Properties predicted by machine learning for known or invented materials (not first-principles results).

* BaMg(SO4)2 (P21/c): ML-r2SCAN and HSE06 electronic contribution to the dielectric constant 2.5